Approximate values: calculated results with some random noise added.

Evaluating the ΦBn for Fm-3m Ag(111) on R-3c Al2O3(01-12) (remark: this method failed a lab check: a barrier's change between two metals on one substrate) with approximate r2SCAN+rVV10 with HSE06 band edges gives about 4.20 eV.
For 1T-TaS2/monolayer WSSe (S side down), the unrelaxed interfacial cleavage energy at the approximate r2SCAN+rVV10 level of theory is about 0.12 J/m².
We consider a BiOCl/MoSe2 van der Waals heterostructure (remark: this method failed a lab check: barrier for holes), for which the approximate r2SCAN+rVV10 with HSE06 band edges hole barrier from the bottom layer into the top layer is 2.61 eV.
Approximate r2SCAN+rVV10 | Ba2SnO4(001) [I4/mmm] covered by TiAl(110) [P4/mmm] (remark: this method failed a lab check: work of separation) | work of interfacial separation | 0.92 J/m²
For reference, the approximate r2SCAN+rVV10 with HSE06 band edges ΦBn for Pb(110)/monolayer WS2 (remark: this method failed a lab check: a barrier's change between two contacts, against spectra) is 0.11 eV.
Note that the approximate HSE Eb (positive = bound) for neutral defects for Ti_Mo-P_S in 2H-moly disulfide (P6_3/mmc, hexagonal) is about -0.3 eV.
Approximate r2SCAN+rVV10 with HSE06 band edges | MoSeS on PtSe2 | electron barrier from the bottom layer into the top layer | about -0.3 eV
The approximate HSE Eb (positive = bound) for neutral defects for a vacancy of Mg next to a vacancy of Mg in MgO (Fm-3m) (remark: v_Mg–v_Mg(0) can rearrange into a lower defect; the host may rearrange around v_Mg–v_Mg(0)) is about 1.08 eV.
Question: For monolayer MoSSe (S side down) on CuZn(110), what is the unrelaxed interfacial cleavage energy in approximate r2SCAN+rVV10? Answer: 0.46 J/m².
[approximate r2SCAN with HSE06 band edges] The ΦBn for the NbSn2/AlN(10-10) metal-semiconductor junction (remark: this method failed its lab check) is 1.87 eV.
Modelling V_O-Ge_Y in cubic yttrium sesquioxide with approximate HSE, one finds that the Eb (positive = bound) for neutral defects is about 2.0 eV.
The entry for P_Si-P_Si in β-trisilicon tetranitride (P6_3/m, hexagonal) (remark: P_Si–P_Si(-6) may not be converged; some electrons of P_Si–P_Si(-6) may be the host's own) records the approximate HSE metastable (5-/6-) defect level below the bottom of the conduction band as 0.12 eV.
The hole barrier from the first layer into the second layer obtained with approximate HSE06+SOC for the InAlAs (In fraction 0.125)/SiGe (Ge fraction 0.875) interface grown on Ge(110) is about -0.94 eV.
Entry for S in place of As or P at the interface of In0.5Al0.5As on InP(001) (1.43×10¹⁴ per cm²): approximate HSE impurity energy difference (In0.5Al0.5As bulk minus InP bulk) = 0.03 eV.
For a system consisting of the Ru (11-24) GB with a vacancy at the compressed site, the approximate r2SCAN (Ansatz, on a learned potential's structure, coarse mesh) segregation energy per defect is -2.51 eV.
Within approximate r2SCAN+rVV10 with HSE06 band edges, the hole barrier from the bottom layer into the top layer for Bi2Te2Se on antimonene (remark: unreliable, as it has next to no gap; this method failed a lab check: barrier for holes) comes to 0.60 eV.
Result for Ni in Pt at 400 K, approximate r²SCAN level, most negative segregation energy: -0.4 eV.
